| formula | symmetry | system | method | remark | result |
|---|---|---|---|---|---|
| AlGaAs (Al fraction 0.1875)/GaAsP (P fraction 0.6875) heterostructure (substrate: GaAs(001)) | - | - | ML-HSE06 with spin–orbit coupling | this method failed a lab check | E_c(GaAs0.3125P0.6875) - E_c(Al0.1875Ga0.8125As) 0.05 eV |
| Li3TlSn | R3m, no. 160 | neutral Sn vacancy, at the Sn-rich extreme | ML-r²SCAN+rVV10 | - | E_f 1.77 eV |